1. alpha-CrLi3F6: ML-r²SCAN+U and HSE06 optical permittivity ε_opt 2.13
2. C22H30N2O12 (#2), neutral oxygen vacancy (V_O), O-rich: ML-DFT (r2SCAN) E_f 2.13 eV
3. β-Ga1.25Al0.75O3/β-Al0.25In0.25Ga1.5O3 on β-Al0.5Ga1.5O3(−201): an ML model of a dielectric-dependent hybrid + spin-orbit coupling (remark: this method failed a lab check) valence-band offset (β-Al0.75Ga1.25O3 minus β-Al0.25In0.25Ga1.5O3) -0.27 eV
4. Al4CaS7 (#31), lithium atom occupying a calcium lattice site (Li_Ca): ML-r²SCAN with HSE06 band edges (remark: further charges may be stable) (0/−) acceptor level above the valence band 1.20 eV
5. a-SiO2/(Sc,Ca)Ox/a-HfO2 (Sc:Ca = 50:50 in the interlayer): ML-DFT (r2SCAN) (remark: a learned potential made the glass; this method failed a lab check; the HfO2 is largely crystalline) threshold-voltage change (ΔVTH) -0.523 V
6. In6Y5Ca (#25): ML-DFT (r2SCAN) E_form -0.58 eV per atom
7. ScGe(010) on tetragonal ZrO2(001): ML-r²SCAN+rVV10 (remark: this method failed a lab check) work of interfacial separation 1.59 J/m^2
8. Hg3CuPd5 (#162): ML-DFT (r2SCAN) E_form -0.16 eV per atom